ZrAs1.4Se0.44S0.06 sample notes — ML-estimated Debye characteristic temperature should be 389 K.
SmPt3Al7 sample notes — ML-estimated Debye characteristic temperature should be 358 K.
Ru15Ir2S15 [Pm-3m] sample notes — ML-estimated Debye characteristic temperature should be 483 K.
NaGePd3 sample notes — ML-estimated Debye characteristic temperature should be 219 K.
AlCrGe sample notes — ML-estimated Debye characteristic temperature should be 416 K.
Ce2Re3Ga5 sample notes — ML-estimated Debye characteristic temperature should be 204 K.
Nd2CoSe4 [Fd-3m] sample notes — ML-estimated Debye characteristic temperature should be 243 K.
NbWZr sample notes — ML-estimated Debye characteristic temperature should be 274 K.